Estimates, from a fitted model

props['WB0.591C1.379']['ML-estimated elastic stiffness constant C44'] = '223 GPa'
ML-estimated stiffness coefficient C44 of DyAlNi is 52 GPa at RT.
Figure 3. Structure of InCu, whose ML-estimated elastic constant C44 is 31 GPa.